Machine-learning estimates, not calculations

crystal, symmetry, system, theory, result
"In0.5Ga0.5As, with In and Ga in alternate (001) planes (the real alloy is mostly random)", -, P_As-P_As complex, ML-predicted HSE06, fixed-charge binding energy for P_As(0) + P_As(0) → P_As–P_As(0) 0 eV
zinc-blende GaAs, -, F_As-Ti_Ga pair, ML-HSE06, neutral binding energy 0.79 eV
β-Si3N4, P63/m, Nb on Si's site next to Ti on Si's site, ML-estimated HSE06, reaction energy gain for Nb_Si(0) + Ti_Si(0) → Nb_Si–Ti_Si(0) 0.61 eV
c-In2O3, -, Y_In-Ni_i complex, surrogate HSE06, neutral complex dissociation energy 0.1 eV